Machine-learning estimates, not calculations

GaSb, Ga-site Ca with an adjacent Ga vacancy [+2], zinc-blende by estimated r2SCAN => migration barrier 1.8 eV
SiGe (F-43m), vanadium migration by the interstitial mechanism, ordered zinc-blende, charge +1 by surrogate DFT-HSE06 => migration barrier 1.26 eV
Y3Al5O12 (Ia-3d), interstitially diffusing W with charge +3, garnet by estimated r2SCAN => migration barrier 1.44 eV
hexagonal La2O3, -1 state of the Cl_O–V_O complex by ML-HSE06 => hopping barrier for long-range diffusion 2.82 eV